{"formula": "Pnma TiSi(210) on Ima2 Ca2Al2O5(110)", "xc": "ML-r2SCAN+rVV10 with HSE06 band edges", "remark": "this method failed a lab check", "electron barrier [eV]": 2.8}
{"formula": "Cu₆Sn₅(100) on top of nickel oxide (100)", "xc": "ML-r2SCAN+rVV10 with HSE06 band edges", "remark": "this method failed a lab check", "electron barrier [eV]": 2.5}
{"formula": "nickel diantimonide (101) on top of indium monoselenide (0001) (P6̄m2)", "xc": "ML-r2SCAN+rVV10 with HSE06 band edges", "remark": "this method failed a lab check", "electron barrier [eV]": 0.0}
{"formula": "δ-NbN(100) on top of barium telluride (100)", "xc": "ML-r2SCAN+rVV10 with HSE06 band edges", "remark": "this method failed a lab check", "electron barrier [eV]": 0.2}
{"formula": "Pm-3m TiRe(111) on R-3m Ca2Pt3O8(0001)", "xc": "ML-r2SCAN+rVV10 with HSE06 band edges", "remark": "this method failed a lab check", "electron barrier [eV]": 1.1}
{"formula": "Fm-3m Co2MnSi(110) on 6H SiC(10-10)", "xc": "ML-r2SCAN+rVV10 with HSE06 band edges", "remark": "this method failed a lab check", "electron barrier [eV]": 1.5}
{"formula": "nickel nitride (0001) on top of indium(I) bromide (010)", "xc": "ML-r2SCAN+rVV10 with HSE06 band edges", "remark": "this method failed a lab check", "electron barrier [eV]": 0.5}
{"formula": "I4/m Zr5Te4(110) on P2/c ScTaO4(010)", "xc": "ML-r2SCAN+rVV10 with HSE06 band edges", "remark": "this method failed a lab check", "electron barrier [eV]": 1.0}
{"formula": "R-3c LaCuO3(11-20) on Pnma ScAlO3(100)", "xc": "ML-r2SCAN+rVV10 with HSE06 band edges", "remark": "this method failed a lab check", "electron barrier [eV]": 4.4}
{"formula": "molybdenum monocarbide (101̄0) on top of calcium peroxide (001)", "xc": "ML-r2SCAN+rVV10 with HSE06 band edges", "remark": "this method failed a lab check", "electron barrier [eV]": 4.0}
{"formula": "Pm-3n Nb3Te(110) on P21/c HfO2(11-1)", "xc": "ML-r2SCAN+rVV10 with HSE06 band edges", "remark": "this method failed a lab check", "electron barrier [eV]": 1.3}
{"formula": "CuAl(112̄) on top of Y₃GaO₆(110)", "xc": "ML-r2SCAN+rVV10 with HSE06 band edges", "remark": "this method failed a lab check", "electron barrier [eV]": 1.4}